Estimated by a model fitted to DFT

Li (110) on a RuGa2 (001) substrate / ML-estimated r2SCAN+rVV10 (remark: this method failed a lab check: work of separation) / work of separation 2.3 J/m²
tetragonal YSi2 (001) on a TlCl (100) substrate / ML-estimated r2SCAN+rVV10 (remark: this method failed a lab check: work of separation) / work of separation 0.4 J/m²